Predictions of a model fitted to DFT for real and hypothetical materials (not first-principles results):

SrPd4Au6 (No. 187) by ML-r2SCAN → reflectance (550 nm) 53 %
MnZn4Cu2Ge2Se9 (No. 82), at 300 K by ML-r2SCAN → tunnelling percent of conductivity 4
TeSrCdSb2 (Cmc21) by ML-r2SCAN+rVV10 → cohesive energy 3.0 eV/atom
Fddd Sc2S3(001) on P21/m HfSe3(10-1) by ML-r2SCAN+rVV10 with HSE06 band edges → conduction offset (film less substrate) 0.1 eV